Estimated by a model fitted to DFT

{"formula": "P4/nmm ZrSiSe(001) on Pm-3m HfIr3(100)", "xc": "surrogate r2SCAN+rVV10", "work of separation [J/m²]": 2.01}
{"formula": "Fm-3m PtIn2(111) on Fd-3m Si(110)", "xc": "surrogate r2SCAN+rVV10", "remark": "this method failed a lab check: work of separation", "work of separation [J/m²]": 1.75}
{"formula": "Ti(0001) grown on Ni3B(010)", "xc": "surrogate r2SCAN+rVV10", "work of separation [J/m²]": 5.86}
{"formula": "LaGa2(0001) grown on ScPt3(111)", "xc": "surrogate r2SCAN+rVV10", "work of separation [J/m²]": 3.18}
{"formula": "P63/mmc Ti(10-10) on F-43m BeTe(110)", "xc": "surrogate r2SCAN+rVV10", "remark": "this method failed a lab check: work of separation", "work of separation [J/m²]": 2.05}
{"formula": "Ba2ZrO4(110) grown on Zn2PN3(100)", "xc": "surrogate r2SCAN+rVV10", "work of separation [J/m²]": 0.95}
{"formula": "TaRu(110) grown on Mg4Ta2O9(0001)", "xc": "surrogate r2SCAN+rVV10", "remark": "this method failed a lab check: work of separation", "work of separation [J/m²]": 1.44}
{"formula": "Fm-3m Pd(111) on Fm-3m CaO(100)", "xc": "surrogate r2SCAN+rVV10", "remark": "this method failed a lab check: work of separation", "work of separation [J/m²]": 1.22}
{"formula": "RbAu(110) grown on SrTiO3(100)", "xc": "surrogate r2SCAN+rVV10", "work of separation [J/m²]": 0.8}
{"formula": "Mo3Si(110) grown on NaF(100)", "xc": "surrogate r2SCAN+rVV10", "remark": "this method failed a lab check: work of separation", "work of separation [J/m²]": 0.86}
{"formula": "Cmcm TiSi2(001) on Fm-3m TaN(100)", "xc": "surrogate r2SCAN+rVV10", "work of separation [J/m²]": 2.25}
{"formula": "F-43m BeSe(110) on F-43m AlSb(110)", "xc": "surrogate r2SCAN+rVV10", "work of separation [J/m²]": 0.19}
{"formula": "AuSn(0001) grown on V(100)", "xc": "surrogate r2SCAN+rVV10", "work of separation [J/m²]": 3.39}
{"formula": "Nb5Te4(100) grown on K2S(110)", "xc": "surrogate r2SCAN+rVV10", "remark": "this method failed a lab check: work of separation", "work of separation [J/m²]": 0.24}
{"formula": "Hf(10-10) grown on CdCN2(01-12)", "xc": "surrogate r2SCAN+rVV10", "remark": "this method failed a lab check: work of separation", "work of separation [J/m²]": 2.72}
{"formula": "InF3(0001) grown on cubic C(111)", "xc": "surrogate r2SCAN+rVV10", "work of separation [J/m²]": 1.11}
{"formula": "AlAs(110) grown on Ga2Se3(010)", "xc": "surrogate r2SCAN+rVV10", "work of separation [J/m²]": 1.41}
{"formula": "MgPd(111) grown on ZrS2(0001)", "xc": "surrogate r2SCAN+rVV10", "remark": "this method failed a lab check: work of separation", "work of separation [J/m²]": 1.3}
{"formula": "Fm-3m Co2MnSi(211) on Pm-3m YZn(100)", "xc": "surrogate r2SCAN+rVV10", "work of separation [J/m²]": 3.3}
{"formula": "film of Fe(110) on Si-terminated Mo3Si(110)", "xc": "surrogate r2SCAN+rVV10", "remark": "this method has passed no lab check, and failed one on pairs that react", "work of separation [J/m²]": 4.16}
{"formula": "Nb3Sn(111) grown on Rh2P(111)", "xc": "surrogate r2SCAN+rVV10", "work of separation [J/m²]": 3.72}
{"formula": "Sr(111) on TiSi2(001) (C54 structure)", "xc": "surrogate r2SCAN+rVV10", "remark": "this method has passed no lab check, and failed one on pairs that react", "work of separation [J/m²]": 1.55}
{"formula": "Cu2ZnSnS4(001) grown on SrN2O6(100)", "xc": "surrogate r2SCAN+rVV10", "work of separation [J/m²]": 0.43}
{"formula": "Cu3NbSe4(110) grown on ZnSe(110)", "xc": "surrogate r2SCAN+rVV10", "work of separation [J/m²]": 0.69}
{"formula": "Pm-3m MgAg(100) on Cmcm HfGe2(010)", "xc": "surrogate r2SCAN+rVV10", "work of separation [J/m²]": 2.02}
{"formula": "C2 BaTi2O5(10-1) on P4mm BaTiO3(210)", "xc": "surrogate r2SCAN+rVV10", "work of separation [J/m²]": 1.94}
{"formula": "rhombohedral Al2O3(01-12) grown on Ge2ON2(010)", "xc": "surrogate r2SCAN+rVV10", "work of separation [J/m²]": 2.17}
{"formula": "LaCd(100) grown on Li(110)", "xc": "surrogate r2SCAN+rVV10", "work of separation [J/m²]": 1.38}
{"formula": "Sc4C3(100) grown on Ag2BaSnS4(001)", "xc": "surrogate r2SCAN+rVV10", "work of separation [J/m²]": 2.36}
{"formula": "Y(0001) on Ti-ended Ti2AlC(0001) (211 MAX structure)", "xc": "surrogate r2SCAN+rVV10", "remark": "this method has passed no lab check, and failed one on pairs that react", "work of separation [J/m²]": 3.05}
{"formula": "C2/m TaTe2(20-1) on R-3m BaGeF6(01-12)", "xc": "surrogate r2SCAN+rVV10", "remark": "this method failed a lab check: work of separation", "work of separation [J/m²]": 0.22}
{"formula": "P4/mbm Hf3Si2(110) on Pm-3n V3Sb(110)", "xc": "surrogate r2SCAN+rVV10", "work of separation [J/m²]": 5.13}